Neural-network predictions for materials that may not exist.

We ran ML-r²SCAN+rVV10 on NiAl(110) on CoSi2(110) (fluorite structure) (remark: this method failed a lab check) and found that its reversible work per unit area to separate the interface into two free surfaces is 3.31 J m-2.

We ran ML-r²SCAN+rVV10 on Nb (110) on top of LaInO3 (100) (orthorhombic perovskite structure) (remark: this method failed a lab check) and found that its reversible work per unit area to separate the interface into two free surfaces is 3.06 J m-2.